ML-r²SCAN+rVV10 predicts that SrIr4Bi12 [Im-3] has a bulk modulus of 87 GPa. ML-r2SCAN gives ordered Cs1.25Rb3.75BiO4 [R-3m] a bulk modulus of 23.8 GPa.